ML estimates for materials that may not exist (not calculations).

We ran ML-r2SCAN+rVV10 on hexagonal Na$_{3}$Ba$_{3}$BiAs$_{2}$ (#189) and found that its bulk modulus B$_{0}$ is 31.4 GPa.
When tetragonal Sc$_{4}$Pt$_{5}$Ag (#123) is calculated with ML-r²SCAN, the bulk modulus B$_{0}$ is 151 GPa.